Estimated by a model fitted to DFT

formula, functional, remark, work of separation [J/m²]
Be (0001) on a GeO2 (100) (rutile type) substrate, ML-r²SCAN+rVV10, this method failed a lab check: a work of adhesion's change between two substrates, 1.01